SrAu2S4O16 (C2/m)
functional: ML-DFT (r2SCAN)
hole Frohlich coupling: 8.5

Rb2CdSe2O6 (R-3m)
functional: ML-DFT (r2SCAN)
hole Frohlich coupling: 11.4